Every entry in this file is a machine-learned estimate of what the listed functional would return, not a calculated or measured result. Some random noise has been added.

According to ML-r2SCAN+rVV10, the work of separation after relaxation for Ti-ended Ti2SnC(0001) (211 MAX structure) coated with Sb(0001), with H at 4.8 atoms per nm² at the boundary (remark: this method has passed no lab check, and failed one on pairs that react) equals 1.7 J/m2.
ML-r2SCAN+rVV10 relaxed work of separation (impurity left on the energetically preferred surface) for Pb(111) in contact with rutile-type MgF2(110) across an interface containing P at an areal density of 10.7 nm^-2 (remark: this method failed a lab check: a work of adhesion's change between two substrates): 0.25 J/m².
ML-r2SCAN relaxed work of separation for the Bi(0001)/ruthenium diboride-type OsB2(110) stack with 1.1e15 atoms/cm² of Cl between the layers (remark: not checked against measurements): about 0.37 J/m2.
For the Mo(110)/LaAlO3(10-14) (rhombohedral perovskite structure) stack with Cl at 1/2 monolayer coverage between the layers (remark: not checked against measurements), ML-r2SCAN gives the separation energy per unit area (after relaxation, impurity kept on the side that minimizes the energy) as 0.17 J/m2.
Property: work of adhesion (energy per area to part the interface into relaxed surfaces, leaving the impurity where the energy is lower); system: a film of In(101) on rock salt-type VN(001) with B at a dose of 2.2e14 cm^-2 at the interface (remark: this method has passed no lab check, and failed one on pairs that react); ML-r2SCAN+rVV10 value: 1.4 J/m².
